Al2TiO4F2 (Pnma, orthorhombic), neutral V_O center, O-rich chemical potentials | ML-r2SCAN | defect formation energy: 6.38 eV
NdNiSn (Pnma, orthorhombic), neutral V_Ni center, Ni-rich chemical potentials | ML-r2SCAN | defect formation energy: 0.72 eV
Tm4BS3 (Cmmm, orthorhombic), neutral V_Tm center, Tm-rich chemical potentials | ML-r2SCAN+rVV10 | defect formation energy: 3.30 eV
Nd2Hf3O8Cl2 (Pbcn, orthorhombic), neutral V_O center, O-rich chemical potentials | ML-r2SCAN+rVV10 | defect formation energy: 6.54 eV
SrAcAl3O7 (Cmm2, orthorhombic), neutral V_O center, O-rich chemical potentials | ML-r2SCAN | defect formation energy: 6.49 eV
Sr3N (P63/mcm), neutral Sr vacancy, Sr-rich | ML-r2SCAN+rVV10 | defect formation energy: 1.48 eV
CdHfGe3O9 (R-3, rhombohedral), neutral V_O center, O-rich chemical potentials | ML-r2SCAN | defect formation energy: 4.90 eV
TiWN (P4/nmm, tetragonal), neutral V_N center, N-rich chemical potentials | ML-r2SCAN | defect formation energy: 3.21 eV
Ce4Si3 (I-43d), neutral Ce vacancy, Ce-rich | ML-r2SCAN+rVV10 | defect formation energy: 2.78 eV
Ba2CuGa3Ho4 (P-4m2, tetragonal), neutral V_Ga center, Ga-rich chemical potentials | ML-r2SCAN | defect formation energy: 2.06 eV
CaCd2S3 (Imm2, orthorhombic), neutral V_Cd center, Cd-rich chemical potentials | ML-r2SCAN+rVV10 | defect formation energy: 4.41 eV
ordered Mg0.25Hg0.75O (C2/m, monoclinic), neutral V_Hg center, Hg-rich chemical potentials | ML-r2SCAN | defect formation energy: 2.92 eV
MgIn3Sn (P21/c, monoclinic), neutral V_Mg center, Mg-rich chemical potentials | ML-r2SCAN | defect formation energy: 0.58 eV
Pd3B (Imm2, orthorhombic), neutral V_Pd center, Pd-rich chemical potentials | ML-r2SCAN | defect formation energy: 1.51 eV
InAsSe (Cmcm, orthorhombic), neutral V_In center, In-rich chemical potentials | ML-r2SCAN+rVV10 | defect formation energy: 1.61 eV
C7H5CuN4S (P213), neutral N vacancy, N-rich | ML-r2SCAN | defect formation energy: 1.75 eV
CuGaTe2 (I-42d, tetragonal), neutral V_Cu center, Cu-rich chemical potentials | ML-r2SCAN | defect formation energy: 0.07 eV
Be24CoPt (I4/mmm, tetragonal), neutral V_Be center, Be-rich chemical potentials | ML-r2SCAN | defect formation energy: 0.27 eV
Sr5Ir (Pnma, orthorhombic), neutral V_Sr center, Sr-rich chemical potentials | ML-r2SCAN | defect formation energy: 1.16 eV
Ti3O4Te2 (I4/mmm, tetragonal), neutral V_O center, O-rich chemical potentials | ML-r2SCAN | defect formation energy: 4.82 eV
CaTi3N4 (C2/m, monoclinic), neutral V_N center, N-rich chemical potentials | ML-r2SCAN | defect formation energy: 3.01 eV
AgMg2AlTe4 (I-42m, tetragonal), neutral V_Ag center, Ag-rich chemical potentials | ML-r2SCAN | defect formation energy: 1.12 eV
Cd3Al (Fm-3m, cubic), neutral V_Cd center, Cd-rich chemical potentials | ML-r2SCAN | defect formation energy: -0.15 eV
LaCr2Ga20 (Fd-3m, cubic), neutral V_La center, La-rich chemical potentials | ML-r2SCAN | defect formation energy: 2.91 eV
Dy2InTe (Cmcm), neutral In vacancy, In-rich | ML-r2SCAN | defect formation energy: 2.59 eV
La2Zn6Ge3 (P-62m), neutral Ge vacancy, Ge-rich | ML-r2SCAN | defect formation energy: 2.09 eV
Ba3Hf2O7 (I4/mmm), neutral O vacancy, O-rich | ML-r2SCAN | defect formation energy: 6.84 eV
V2BeB5 (Cm, monoclinic), neutral v_B center, B-rich chemical potentials | ML-r2SCAN | defect formation energy: 0.63 eV
CaSn(CO3)2 (R-3, rhombohedral), neutral V_O center, O-rich chemical potentials | ML-r2SCAN | defect formation energy: 4.43 eV
RbK2AlF6 (P21/c, monoclinic), neutral V_Rb center, Rb-rich chemical potentials | ML-r2SCAN | defect formation energy: 6.92 eV
ZnInAlO4 (R3m, rhombohedral), neutral V_Zn center, Zn-rich chemical potentials | ML-r2SCAN | defect formation energy: 6.72 eV
ZrTi3N4 (R-3m), neutral N vacancy, N-rich | ML-r2SCAN | defect formation energy: 3.03 eV